Estimates, from a fitted model

For each compound: ML-estimated static dielectric constant; ML-estimated melting temperature [K]; ML-estimated polycrystalline bulk modulus [GPa]; ML-estimated formation energy [eV atom⁻¹]
Zn2Te3S2.4O5.6 = 13.7, 850, 34.6, -1.1
Al0.97V0.03InB2O6 = 9.0, 1700, 174, -2.7
ZnSb2 (space group No. 15) = 20.8, 790, 45.4, -0.11
Li2CoSe2 = 10.7, 1100, 36.9, -1.0
Li6Ni3Bi4O12 = 17.6, 1200, 64, -1.6
Ca2YbSbO6 = 17.3, 2300, 146, -3.0
TaHo0.1Yb0.9TiO6 = 26.7, 2200, 168, -3.5
Nd2SiO5 = 13.2, 2200, 112, -3.7
Ca2O6PbTi = 43.1, 2000, 148, -2.7
Ca2Lu2Ge2Te2O15 = 12.1, 1800, 132, -2.5
Ta0.84Nb0.16AgO3 = 332, 1600, 169, -2.2
K4TeO5 = 8.1, 1300, 53, -1.7
BiAsO3 = 20.9, 930, 47.0, -1.4
Y3O4Cl = 11.2, 2400, 105, -3.8
KNb0.8P0.2O3 = 34.9, 1400, 94, -2.7
CoGaO3 = 12.7, 1800, 221, -1.8
Li4RuO4 = 12.9, 1300, 74, -1.9
K3PO4 = 6.9, 1300, 38.9, -2.5
Sr5Ta2.07Nb1.93O15 = 35.0, 2100, 126, -3.3
Te0.53Se0.47 = 25.4, 620, 18.6, -0.02
MgGeAs2 = 12.2, 1100, 63, -0.34
Sn2BaSi2O7 = 12.0, 1300, 45.9, -2.6
Ba2TbTa0.75Nb0.25Ce0.018O6.04 = 37.0, 2700, 148, -3.5
PbSn0.1Ti0.9O3 = 130, 1400, 77, -2.5